## InP/ZnS0.25Te0.75 on InP(001)
ML-HSE06 with spin–orbit coupling results
remark: this method failed a lab check
conduction band offset ΔE$_{c}$ (positive if lower in the first layer): 0.71 eV

## In0.8125Ga0.1875As/Al0.625Ga0.375As0.4375Sb0.5625 on GaSb(001)
ML-HSE06 with spin–orbit coupling results
remark: this method failed a lab check
conduction band offset ΔE$_{c}$ (positive if lower in the first layer): 1.11 eV

## GaAs/GaAs0.9375P0.0625 on AlAs(001)
ML-HSE06 with spin–orbit coupling results
remark: this method failed a lab check
conduction band offset ΔE$_{c}$ (positive if lower in the first layer): 0.03 eV

## CdMgTe (Cd fraction 0.125)/Hg$_{0.125}$Zn$_{0.375}$Cd$_{0.5}$Te heterojunction on CdTe(001)
ML-HSE06 with spin–orbit coupling results
remark: this method failed a lab check
conduction band offset ΔE$_{c}$ (positive if lower in the first layer): -0.88 eV

## In0.1875Al0.375Ga0.4375N/Al0.25Ga0.75N on In0.125Al0.875N(0001)
ML-HSE06 with spin–orbit coupling results
remark: this method failed a lab check
conduction band offset ΔE$_{c}$ (positive if lower in the first layer): 0.42 eV

## InAsSb (Sb fraction 0.0625)/AlGaAs (Al fraction 0.1875) heterojunction on Ge(110)
ML-HSE06 with spin–orbit coupling results
remark: this method failed a lab check
conduction band offset ΔE$_{c}$ (positive if lower in the first layer): 0.72 eV

## GaPSb (Sb fraction 0.875)/AlGaSb (Al fraction 0.625) heterojunction on InP(001)
ML-HSE06 with spin–orbit coupling results
remark: this method failed a lab check
conduction band offset ΔE$_{c}$ (positive if lower in the first layer): 0.03 eV

## Al0.5Ga0.5Sb/ZnTe on Al0.375Ga0.625Sb(110)
ML-HSE06 with spin–orbit coupling results
remark: this method failed a lab check
conduction band offset ΔE$_{c}$ (positive if lower in the first layer): 0.16 eV

## indium arsenide/In$_{0.375}$Ga$_{0.625}$As$_{0.4375}$Sb$_{0.5625}$ heterojunction on GaSb(001)
ML-HSE06 with spin–orbit coupling results
remark: this method failed a lab check
conduction band offset ΔE$_{c}$ (positive if lower in the first layer): 0.41 eV

## SiGe (Ge fraction 0.5)/AlGaAs (Al fraction 0.625) heterojunction on GaAs(110)
ML-HSE06 with spin–orbit coupling results
remark: this method failed a lab check
conduction band offset ΔE$_{c}$ (positive if lower in the first layer): 0.35 eV

## germanium/InGaAs (In fraction 0.125) heterojunction on AlAs$_{0.8125}$P$_{0.1875}$(001)
ML-HSE06 with spin–orbit coupling results
remark: this method failed a lab check
conduction band offset ΔE$_{c}$ (positive if lower in the first layer): -0.16 eV

## GaAsSb (Sb fraction 0.8125)/InAlAs (In fraction 0.0625) heterojunction on AlP(001)
ML-HSE06 with spin–orbit coupling results
remark: this method failed a lab check
conduction band offset ΔE$_{c}$ (positive if lower in the first layer): -0.12 eV

## AlSb0.3125P0.6875/MgSe on GaAs(110)
ML-HSE06 with spin–orbit coupling results
remark: this method failed a lab check
conduction band offset ΔE$_{c}$ (positive if lower in the first layer): 0.28 eV

## InAlP (In fraction 0.8125)/Al$_{0.0625}$Ga$_{0.9375}$As$_{0.0625}$Sb$_{0.9375}$ heterojunction on InP(001)
ML-HSE06 with spin–orbit coupling results
remark: this method failed a lab check
conduction band offset ΔE$_{c}$ (positive if lower in the first layer): 0.30 eV

## In$_{0.125}$Ga$_{0.875}$As$_{0.875}$P$_{0.125}$/InAlP (In fraction 0.375) heterojunction on In$_{0.375}$Al$_{0.625}$As(001)
ML-HSE06 with spin–orbit coupling results
remark: this method failed a lab check
conduction band offset ΔE$_{c}$ (positive if lower in the first layer): 0.30 eV

## In$_{0.0625}$Al$_{0.9375}$As$_{0.8125}$P$_{0.1875}$/InAlAs (In fraction 0.9375) heterojunction on GaAs(001)
ML-HSE06 with spin–orbit coupling results
remark: this method failed a lab check
conduction band offset ΔE$_{c}$ (positive if lower in the first layer): -0.61 eV